{"compound": "PtRhMn4", "space_group": "Pmc21", "method": "ML-r2SCAN+rVV10", "heat of formation [eV/atom]": -0.45}